Formula  Functional  Remark  Effective work function [eV]
Au3Ag/ZrO2 stack, with 7 interfacial O atoms per nm²  ML-r2SCAN  a learned potential made the glass; this method failed a lab check  6.15
Ru3Cr/HfO2 stack  ML-r2SCAN  a learned potential made the glass; this method failed a lab check  4.25
Lu3Ir/SiO2 stack  ML-r2SCAN  a learned potential made the glass; this method failed a lab check  3.25
largely disordered Mo3La/ZrO2 stack, with 4.5 interfacial O atoms per nm²  ML-r2SCAN  a learned potential made the glass; this method failed a lab check  3.53
crystalline TiAlN2/HfO2 stack, with 7 interfacial O atoms per nm²  ML-r2SCAN  a learned potential made the glass; this method failed a lab check  5.55
largely disordered PdY/HfSiO4 stack, with 4.5 interfacial O atoms per nm²  ML-r2SCAN  a learned potential made the glass; this method failed a lab check  3.81
crystalline Y/Al2O3 stack, with 4.5 interfacial O atoms per nm²  ML-r2SCAN  a learned potential made the glass; this method failed a lab check  3.21
crystalline Mn3W/HfO2 stack, with 4.5 interfacial O atoms per nm²  ML-r2SCAN  a learned potential made the glass; this method failed a lab check  4.40
crystalline TaZrN2/Al2O3 stack  ML-r2SCAN  a learned potential made the glass; this method failed a lab check  4.53
Ti3Ba on amorphous Al2O3  ML-r2SCAN  a learned potential made the glass; this method failed a lab check  3.22
largely disordered La3Ru/Al2O3 stack, with 4.5 interfacial O atoms per nm²  ML-r2SCAN  a learned potential made the glass; this method failed a lab check  3.02
Nb3Fe/Al2O3 stack  ML-r2SCAN  a learned potential made the glass; this method failed a lab check  3.85
crystalline Ta3YN4/HfO2 stack  ML-r2SCAN  a learned potential made the glass; this method failed a lab check  3.72
Cu3Re/Al2O3 stack, with 4.5 interfacial O atoms per nm²  ML-r2SCAN  a learned potential made the glass; this method failed a lab check  5.14
Mo3Pb on amorphous HfO2  ML-r2SCAN  a learned potential made the glass; this method failed a lab check  4.11
Al3Zr/Al2O3 stack, with 2 interfacial O atoms per nm²  ML-r2SCAN  a learned potential made the glass; this method failed a lab check  3.75
V3Au/HfO2 stack  ML-r2SCAN  a learned potential made the glass; this method failed a lab check  3.92
Ir3Ru/HfO2 stack  ML-r2SCAN  a learned potential made the glass; this method failed a lab check  4.66
TaZn/HfO2 stack  ML-r2SCAN  a learned potential made the glass; this method failed a lab check  3.80
Ta3Sb on amorphous Al2O3  ML-r2SCAN  a learned potential made the glass; this method failed a lab check  4.30
crystalline NbBiC2/ZrO2 stack, with 2 interfacial O atoms per nm²  ML-r2SCAN  a learned potential made the glass; this method failed a lab check  3.96
crystalline Mo3WN4/ZrO2 stack  ML-r2SCAN  a learned potential made the glass; this method failed a lab check  3.99
Cr3Ta/HfO2 stack  ML-r2SCAN  a learned potential made the glass; this method failed a lab check  3.86
crystalline MoAlN2/ZrO2 stack  ML-r2SCAN  a learned potential made the glass; this method failed a lab check  3.65
TaPt/ZrO2 stack, with 4.5 interfacial O atoms per nm²  ML-r2SCAN  a learned potential made the glass; this method failed a lab check  4.28
crystalline Hf3AlC4 on amorphous HfO2  ML-r2SCAN  a learned potential made the glass; this method failed a lab check  3.64
Pt3Zr/HfSiO4 stack, with 4.5 interfacial O atoms per nm²  ML-r2SCAN  a learned potential made the glass; this method failed a lab check  5.37
TiV/Al2O3 stack, with 4.5 interfacial O atoms per nm²  ML-r2SCAN  a learned potential made the glass; this method failed a lab check  3.72
ReZr/HfO2 stack, with 4.5 interfacial O atoms per nm²  ML-r2SCAN  a learned potential made the glass; this method failed a lab check  3.67
largely disordered MoCa/SiO2 stack  ML-r2SCAN  a learned potential made the glass; this method failed a lab check  2.99
crystalline Sc3Ti on amorphous Al2O3  ML-r2SCAN  a learned potential made the glass; this method failed a lab check  3.35